{"formula": "a-Hf₀.₄₉P₀.₂₄Al₀.₁₄Sc₀.₁₃O₁.₉₈₅", "xc": "ML-r2SCAN+rVV10", "remark": "a learned potential made the glass", "formation energy per atom [eV atom⁻¹]": -3.4}
{"formula": "a-Sb₀.₀₅P₀.₁Se₀.₄₃S₀.₄₂", "xc": "ML-r2SCAN+rVV10", "remark": "a learned potential made the glass", "formation energy per atom [eV atom⁻¹]": 0.0}
{"formula": "a-Sn₀.₄₈In₀.₃₂Zr₀.₁₃Ge₀.₀₇O₁.₈₄", "xc": "ML-r2SCAN+rVV10", "remark": "a learned potential made the glass", "formation energy per atom [eV atom⁻¹]": -2.0}
{"formula": "a-Sn₀.₁₂Te₀.₁₇Se₀.₆₃S₀.₀₈", "xc": "ML-r2SCAN+rVV10", "remark": "a learned potential made the glass", "formation energy per atom [eV atom⁻¹]": 0.0}
{"formula": "amorphous Fe₀.₆₁Co₀.₁₇W₀.₀₅B₀.₁₇ alloy", "xc": "ML-r²SCAN", "remark": "a learned potential made the glass", "formation energy per atom [eV atom⁻¹]": 0.1}
{"formula": "amorphous Nb70Mg19Y11 oxide", "xc": "ML-r2SCAN+rVV10", "remark": "a learned potential made the glass", "formation energy per atom [eV atom⁻¹]": -3.0}
{"formula": "a-Nb₀.₈₄Hf₀.₀₉Sr₀.₀₇O₂.₃₅", "xc": "ML-r2SCAN+rVV10", "remark": "a learned potential made the glass", "formation energy per atom [eV atom⁻¹]": -3.0}
{"formula": "a-Ge₀.₀₈Sb₀.₅₇S₀.₃₅", "xc": "ML-r2SCAN+rVV10", "remark": "a learned potential made the glass", "formation energy per atom [eV atom⁻¹]": 0.0}
{"formula": "amorphous Si48Al41W11 oxide", "xc": "ML-r2SCAN+rVV10", "remark": "a learned potential made the glass", "formation energy per atom [eV atom⁻¹]": -2.9}
{"formula": "amorphous P60Ta19Fe17Zr4 oxide", "xc": "ML-r2SCAN+rVV10", "remark": "a learned potential made the glass", "formation energy per atom [eV atom⁻¹]": -2.5}
{"formula": "amorphous Zr16Se84", "xc": "ML-r2SCAN+rVV10", "remark": "a learned potential made the glass", "formation energy per atom [eV atom⁻¹]": -0.4}
{"formula": "a-Co₀.₄₆Fe₀.₀₅Si₀.₁₁P₀.₃₈", "xc": "ML-r²SCAN", "remark": "a learned potential made the glass", "formation energy per atom [eV atom⁻¹]": -0.3}
{"formula": "amorphous Al60B23N14H3 at 2.191 g/cm³", "xc": "ML-r2SCAN+rVV10", "remark": "a learned potential made the glass", "formation energy per atom [eV atom⁻¹]": -0.1}
{"formula": "a-Hf₀.₆₁Zr₀.₂₈Si₀.₁₁O₂", "xc": "ML-r2SCAN+rVV10", "remark": "a learned potential made the glass", "formation energy per atom [eV atom⁻¹]": -3.6}
{"formula": "amorphous Hf88Ta8Al4 oxide", "xc": "ML-r2SCAN+rVV10", "remark": "a learned potential made the glass", "formation energy per atom [eV atom⁻¹]": -3.7}
{"formula": "a-Ag₀.₅₁Se₀.₄₉", "xc": "ML-r2SCAN+rVV10", "remark": "a learned potential made the glass", "formation energy per atom [eV atom⁻¹]": 0.0}
{"formula": "a-Si-N-H (39 at.% N and 6 at.% H, balance Si, 2.719 g/cm3)", "xc": "ML-r2SCAN+rVV10", "remark": "a learned potential made the glass", "formation energy per atom [eV atom⁻¹]": -0.6}
{"formula": "a-As₀.₄Se₀.₅₁S₀.₀₉", "xc": "ML-r2SCAN+rVV10", "remark": "a learned potential made the glass", "formation energy per atom [eV atom⁻¹]": 0.0}
{"formula": "amorphous N72Ta28 oxide", "xc": "ML-r2SCAN+rVV10", "remark": "a learned potential made the glass", "formation energy per atom [eV atom⁻¹]": -1.8}
{"formula": "a-Si₀.₄₂Zr₀.₄Sr₀.₁₈O₁.₈₂", "xc": "ML-r2SCAN+rVV10", "remark": "a learned potential made the glass", "formation energy per atom [eV atom⁻¹]": -3.3}
{"formula": "a-Zr₀.₈₆Y₀.₁₄O₁.₉₃", "xc": "ML-r2SCAN+rVV10", "remark": "a learned potential made the glass", "formation energy per atom [eV atom⁻¹]": -3.7}
{"formula": "a-Ir₀.₆₁Si₀.₂B₀.₀₈Te₀.₁₁", "xc": "ML-r²SCAN", "remark": "a learned potential made the glass", "formation energy per atom [eV atom⁻¹]": -0.2}
{"formula": "a-Si–B–N (15 at.% Si, 67 at.% B and 18 at.% N, 2.651 g/cm3)", "xc": "ML-r2SCAN+rVV10", "remark": "a learned potential made the glass", "formation energy per atom [eV atom⁻¹]": -0.1}
{"formula": "amorphous C86P14", "xc": "ML-r²SCAN", "remark": "a learned potential made the glass", "formation energy per atom [eV atom⁻¹]": 0.3}